Neural-network predictions.

[ML-r²SCAN] Mn3Ga3Si [R-3m]: ωp = 3.41 eV
[ML-PBEsol with spin–orbit coupling] Ta3V3BiAsSe6 [P63/m]: electron-phonon resistivity at 300 K = 138 micro-ohm cm